crystal; theory; remark; mass density ρ_m [g/cc]
non-crystalline Ge₀.₃₂Hf₀.₂₉Si₀.₂₂Ta₀.₁₇O₂.₀₈₅; ML-r2SCAN+rVV10; a learned potential made the glass; 5.55
amorphous Fe86Bi14 oxide; ML-r2SCAN+rVV10; a learned potential made the glass; 5.99